ML-r²SCAN+rVV10 with HSE06 band edges predicts that Na2Te (110) [Fm-3m] on HfO2 (111) [Fm-3m] has a valence band lineup (Na2Te measured from HfO2) of 2.3 eV.

ML-DFT-PBEsol gives Au6 Ba2 Cu1 Ga1 in R-3m a shear elastic modulus of 19 GPa.

ML-DFT (r2SCAN) predicts that Mg4 Pt4 Rh5 in I4/m has a formation enthalpy of -0.4 eV atom⁻¹.

ML-r²SCAN+rVV10 gives amorphous W77Ge19B4 oxynitride with 40% N (remark: a learned potential made the glass) a per-atom formation energy of -1.5 eV atom⁻¹.